Surrogate-model predictions

monoclinic HfO2, nearest-neighbour pair of Al substituting for Hf and the Cu_i defect by surrogate HSE06 => binding energy (positive if they attract) (between neutral defects) 5.22 eV